Learned estimates of DFT results for materials that may not exist:

Li$_4$LaGe in No. 51
functional: ML-HSE06
estimated band gap: 0.00 eV

Ba3Sn3N4 in C2/m, (001) surface
functional: ML-r2SCAN
work function: 2.89 eV

PtOs$_2$Ni$_2$Fe$_2$Al$_4$ in No. 123
functional: ML-r2SCAN
bulk modulus: 204 GPa

Ta (tantalum) in No. 229, dilute P solute
functional: ML-r2SCAN
heat of solution from its element: -0.73 eV

Rh3Sn2Ge in P-6, (10-11) surface
functional: ML-r2SCAN
surface energy: 1.40 J/m2

VCoSi on CdS(0001)
functional: ML-r2SCAN with HSE06 band edges
remark: this method failed a lab check
electron barrier: -0.11 eV

Na$_3$Sb gate electrode on HfSiO$_4$, with 4.5 interfacial O atoms per nm²
functional: ML-r2SCAN
remark: a learned potential made the glass; this method failed a lab check
effective work function: 4.15 eV

HfS$_5$ in No. 63, Hf and S on each other's sites, charge: 0
functional: ML-r2SCAN+rVV10
energy to exchange two nearby atoms: 3.62 eV

4H-SiC covered by Mg$_2$Nb$_2$O$_7$
functional: ML-r2SCAN with hybrid band edges
remark: a learned potential made the glass; this method failed a lab check
electron barrier: -0.09 eV

Ga$_{16}$Cd$_3$ZnP$_{16}$Se$_4$ in No. 160, neutral selenium vacancy defect (Vac$_{Se}$), Se-rich
functional: ML-r2SCAN+rVV10
formation energy: 2.16 eV

TiPt$_3$ on ZnS (001)
functional: ML-r2SCAN
interface energy: 1.20 J/m²

Li$_3$P$_7$ (trilithium heptaphosphide) in No. 19, nitrogen atom occupying a phosphorus lattice site (N$_{P}$), at the allowed chemical potentials that minimize its formation energy
functional: ML-r2SCAN with HSE06 band edges
remark: further charges may be stable
formation energy with Fermi level in mid gap: 1.55 eV